Learned estimates of DFT results:

When ScGe2 (scandium digermanide) [Fddd] is calculated with ML-r2SCAN, the bulk resistivity at room temperature is 20.6 uOhm cm.

When AgMg (110) bonded to Ni2Si (101) is calculated with ML-r2SCAN+rVV10 (remark: this method failed a lab check), the work of separation is 2.62 J m⁻².

We ran ML-r2SCAN on the magnesium indium aluminum sulfide MgInAlS4 [I-4] (remark: without LO-TO splitting) and found that its highest phonon wavenumber at q = 0 (without LO–TO splitting) is 439 cm-1.

When K3V9In8PtO29 [P1] is calculated with ML-r2SCANh, the predicted bandgap is 1.71 eV.

When the sodium calcium silicide NaCaSi [P-62m] is calculated with ML-r2SCAN+rVV10 (remark: without LO-TO splitting), the highest phonon wavenumber at q = 0 (without LO–TO splitting) is 335 cm-1.

We ran ML-r2SCAN on RuZn3/Ge (110) and found that its energy per unit interface area is 0.85 J m⁻².

When YScO2Te [P21/m] is calculated with ML-r2SCAN, the hole mass is 0.55 m_0.

We ran ML-r2SCAN+rVV10 on the magnesium mercury sulfide MgHgS2 [P-4m2] and found that its isotope-pure κ_ph at T = 300 K, averaged over directions (BTE, r2SCAN) is 2.07 W/(m·K).

When the (010) facet of Ta-W-Al compound TaW2Al6 [C222] is calculated with ML-r2SCAN, the surface formation energy is 2.02 J m⁻².

When Ca4Ni4Ti [C2/m] is calculated with ML-r2SCAN, the E_form is -0.12 eV per atom.

We ran ML-r2SCANh on LaBeAlCuSi3S8 [P31] and found that its ε(0) is 9.8.

We ran ML-HSE06 with spin–orbit coupling on the Al0.8125Ga0.1875As0.4375P0.5625–GaP heterointerface grown on GaAs(110) (remark: this method failed a lab check) and found that its valence band offset E_v(Al0.8125Ga0.1875As0.4375P0.5625) − E_v(GaP) is -0.32 eV.

When amorphous Si59La36Al5 oxynitride with 31% N is calculated with ML-HSE06 (remark: a learned potential made the glass), the predicted bandgap energy with band tails included is 4.34 eV.

We ran ML-r2SCAN+rVV10 on the lithium cadmium tin selenide Li2CdSnSe4 [P212121] and found that its m_e* is 0.28 m_0.

We ran ML-r2SCAN+rVV10 on MoSSe monolayer (S side down) contacted by Ir (110) and found that its unrelaxed work of separation W_sep is 1.93 J m⁻².

When AcOCl (001) on a MgF2 (101) substrate is calculated with ML-r2SCAN+rVV10 with HSE06 band edges, the valence band offset E_v(AcOCl) − E_v(MgF2) is 2.94 eV.